1. amorphous Hf15.8Zr14.6La10.1O26.8N32.7: ML-r2SCAN (remark: a learned potential made the glass) static dielectric constant 26.8
2. amorphous La75Zr25 oxynitride with 25% N: ML-r2SCAN (remark: a learned potential made the glass) static dielectric constant 27.3
3. amorphous iron-germanium-tellurium-selenium (11 at.% Fe, 15 at.% Ge, 35 at.% Te and 39 at.% Se): ML-r2SCAN (remark: a learned potential made the glass) static dielectric constant 15.8
4. amorphous P24.6Si4.7O70.8: ML-r2SCAN (remark: a learned potential made the glass) static dielectric constant 4.92
5. amorphous Sn79Zn10Sb11 oxide: ML-r2SCAN (remark: a learned potential made the glass) static dielectric constant 14.7
6. amorphous Si54Hf33Zr8Al5 oxynitride with 16% N: ML-r2SCAN (remark: a learned potential made the glass) static dielectric constant 9.9
7. amorphous Sn47In37Pd16 oxide: ML-r2SCAN (remark: a learned potential made the glass) static dielectric constant 15.4
8. amorphous Ba43.9Al4.9O51.2: ML-r2SCAN (remark: a learned potential made the glass) static dielectric constant 17.6
9. amorphous gallium-indium-tellurium (58 at.% Ga, 10 at.% In and 32 at.% Te): ML-r2SCAN (remark: a learned potential made the glass) static dielectric constant 23.1
10. amorphous P51Ni49 oxynitride with 28% N: ML-r2SCAN (remark: a learned potential made the glass) static dielectric constant 8.3
11. amorphous Al29.7Si7.2Hf5.5O32.8N24.8: ML-r2SCAN (remark: a learned potential made the glass) static dielectric constant 10.7
12. amorphous silicon-antimony-selenium-sulfur (7 at.% Si, 27 at.% Sb, 9 at.% Se and 57 at.% S): ML-r2SCAN (remark: a learned potential made the glass) static dielectric constant 15.2
13. amorphous Si16.5Ge7.6B6.5Ti3.8O65.6: ML-r2SCAN (remark: a learned potential made the glass) static dielectric constant 4.72
14. amorphous Si23.3La8.1B3.9O64.7: ML-r2SCAN (remark: a learned potential made the glass) static dielectric constant 7.8
15. amorphous Al25.5Si12Hf2.4O46.3N13.8: ML-r2SCAN (remark: a learned potential made the glass) static dielectric constant 8.6
16. amorphous La19.1Al14.7Hf9.5O30.6N26.1: ML-r2SCAN (remark: a learned potential made the glass) static dielectric constant 21.0